# Properties predicted by machine learning for real and hypothetical materials (not simulated directly)

Calculations on a native oxygen interstitial in monoclinic BaLaAlO$_{4}$ [P2$_{1}$/m] with ML-r2SCAN with HSE06 band edges (remark: further charges may be stable) yield a (1+/0) thermodynamic transition level above the valence band edge of 0.76 eV. Calculations on monoclinic Rh$_{3}$N [Pm] with ML-DFT (r2SCAN) yield a direction-averaged coefficient of linear thermal expansion (CLTE) at 300 K of 7.9 ppm/°C. Calculations on tetragonal Rb$_{2}$HAuCl$_{6}$ [I4/mmm] with ML-r2SCAN+rVV10 yield a m$_{e}$* of 0.93 m₀. Calculations on trigonal Sr$_{2}$PdIn$_{6}$(10$\bar{1}$2) surface [P$\bar{3}$m1] with ML-DFT (r2SCAN) yield a work function φ of 3.51 eV. With ML-r2SCAN+U, we obtain for monoclinic BaZnMn$_{2}$F$_{8}$ [P2/m] a hole mass of 12.7 m₀. With ML-r2SCAN+rVV10, we obtain for K3Rb2Na7Ga3I15 [P2/m] a m$_{e}$* of 0.78 m₀. With an ML model of the study of adsorption in HSE06+D4 (starting from r2SCAN's structures), we obtain for orthorhombic barium nickelate(121) surface [Pnma] an E$_{ads}$ of OH (HSE06+D4) of 0.98 eV. With ML-r2SCAN and r2SCAN+rVV10, we obtain for rhombohedral CSnO$_{3}$ [R$\bar{3}$] a static relative permittivity of 11.8. With ML-RPBE, we obtain for tetragonal Ti$_{2}$AgGa(001) surface [P4mm] a RPBE E$_{ad}$(CH$_{3}$) of 0.98 eV. Calculations on a germanium substitutional on aluminum in monoclinic ordered In$_{0.25}$Al$_{0.75}$N [Cm] with an ML model of the study of a defect (r2SCAN, against HSE06's band edges) (remark: further charges may be stable) yield a defect formation energy for a midgap Fermi level, minimized over the allowed atomic chemical potentials of 0.01 eV. Calculations on the (101) surface of Ta3Nb17Tc7Os7Ru2 [P1] with ML-DFT (r2SCAN) yield a surface formation energy of 3.03 J/m2. Calculations on a-Ge$_{37}$Te$_{19}$Se$_{44}$ (at.%) with ML-r2SCAN+rVV10 (remark: a learned potential made the glass) yield a volumetric mass density of 4.67 g/cc. Calculations on amorphous Ge82Al14Ta4 oxide with ML-r2SCAN+rVV10 (remark: a learned potential made the glass) yield a volumetric mass density of 3.75 g/cc. With ML-DFT (r2SCAN), we obtain for the (100) surface of MnRu3Al4 [P1] a r2SCAN-calculated carbon adsorption energy ΔE_C of 2.12 eV. Calculations on Zr10Pa15Ge6As11 [P-6m2] with ML-DFT (r2SCAN) yield a modulus of elasticity in shear of 62 GPa. Calculations on orthorhombic NiCu$_{5}$Zn$_{6}$ [Immm] with ML-DFT (r2SCAN) yield a formation energy from the elements of -0.13 eV/atom. Calculations on trigonal Na$_{2}$LiMgB$_{6}$C$_{6}$ [P312] with ML-DFT (r2SCAN) yield a modulus of elasticity in shear of 86 GPa. With ML-DFT (r2SCAN), we obtain for InGaAs$_{2}$ (110) contacted by Nb$_{3}$In a specific interfacial energy of 0.47 J/m2. Calculations on monolayer HfS2 on PtTe2 with ML-r2SCAN+rVV10 yield a W$_{ad}$ (unrelaxed) of 0.27 J/m2. Calculations on triclinic CuNiF$_{5}$ [P$\bar{1}$] with ML-PBEsol+U (remark: without LO-TO splitting) yield a highest-frequency Γ mode without LO–TO splitting of 591 1/cm. Calculations on a-In$_{11}$Te$_{76}$Se$_{13}$ (at.%) with ML-r2SCAN+rVV10 (remark: a learned potential made the glass) yield a volumetric mass density of 5.68 g/cc. Calculations on tetragonal CsRh$_{6}$Te$_{2}$(110) surface [P4/mmm] with ML-r2SCAN+rVV10 yield a surface formation energy of 1.03 J/m2. Calculations on AlAs (001) contacted by Zr$_{6}$FeAl$_{2}$ with ML-DFT (r2SCAN) yield a specific interfacial energy of 0.07 J/m2. With ML-r2SCAN+rVV10, we obtain for the LiTe$_{2}$Cl bilayer (remark: this method failed a lab check) an interlayer separation energy of 0.325 J/m2.